Estimated by a model fitted to DFT

We ran surrogate r2SCAN+rVV10 on a film of Ta2C (0001) [P-3m1] on Cu3Au (111) [Pm-3m] and found that its work per unit area to separate the interface into two free surfaces is 4.2 J/m2.
We ran surrogate r2SCAN+rVV10 on a film of SnO2 (101) [P42/mnm] on SrMg2Bi2 (0001) [P-3m1] and found that its work per unit area to separate the interface into two free surfaces is 1.4 J/m2.
When Cd (0001) bonded to CoSi (001) is calculated with surrogate r2SCAN+rVV10 (remark: this method has passed no lab check, and failed one on pairs that react), the reversible work per unit area to separate the interface into two free surfaces is 1.7 J/m2.
We ran surrogate r2SCAN+rVV10 on a film of W2B (001) [I4/mcm] on ZrRu (110) [Pm-3m] and found that its work per unit area to separate the interface into two free surfaces is 5 J/m2.
We ran surrogate r2SCAN+rVV10 on Pnma HfSi(210) on Fd-3m YNi2(110) and found that its work per unit area to separate the interface into two free surfaces is 3.4 J/m2.
When a film of Ni3N (0001) [P6322] on MgPd (110) [Pm-3m] is calculated with surrogate r2SCAN+rVV10, the work per unit area to separate the interface into two free surfaces is 3.5 J/m2.
When a film of V2GaC (0001) [P63/mmc] on In (001) [I4/mmm] is calculated with surrogate r2SCAN+rVV10, the work per unit area to separate the interface into two free surfaces is 3 J/m2.
We ran surrogate r2SCAN+rVV10 on a film of Mo2C (101) [Pbcn] on Ta2B (101) [I4/mcm] and found that its work per unit area to separate the interface into two free surfaces is 4.9 J/m2.
When a film of Ru5Si3 (010) [Pbam] on Ba3SnO (110) [Pm-3m] is calculated with surrogate r2SCAN+rVV10, the work per unit area to separate the interface into two free surfaces is 1.8 J/m2.
When a film of TaP (103) [I41md] on Co2AlSi2 (0001) [P-3m1] is calculated with surrogate r2SCAN+rVV10, the work per unit area to separate the interface into two free surfaces is 2.3 J/m2.
When Pm-3m ZrIr3(100) on I-42m Cu2HgSiTe4(001) is calculated with surrogate r2SCAN+rVV10 (remark: this method failed a lab check: work of separation), the work per unit area to separate the interface into two free surfaces is 2.6 J/m2.
We ran surrogate r2SCAN+rVV10 on a film of CdSe (110) [F-43m] on Si (110) [Fd-3m] and found that its work per unit area to separate the interface into two free surfaces is 1.3 J/m2.
We ran surrogate r2SCAN+rVV10 on a film of Cu (111) [Fm-3m] on MgGeO3 (110) [C2/c] (remark: this method failed a lab check: work of separation) and found that its work per unit area to separate the interface into two free surfaces is 0.8 J/m2.
We ran surrogate r2SCAN+rVV10 on a film of Bi (0001) [R-3m] on Cs2P3 (001) [Fmmm] (remark: this method failed a lab check: work of separation) and found that its work per unit area to separate the interface into two free surfaces is 0.2 J/m2.
We ran surrogate r2SCAN+rVV10 on a film of HfGe2 (010) [Cmcm] on Rb2Se (110) [Fm-3m] (remark: this method failed a lab check: work of separation) and found that its work per unit area to separate the interface into two free surfaces is 0.7 J/m2.
We ran surrogate r2SCAN+rVV10 on a film of Si (100) [Fd-3m] on LaAlO3 (01-12) [R-3c] and found that its work per unit area to separate the interface into two free surfaces is 2.5 J/m2.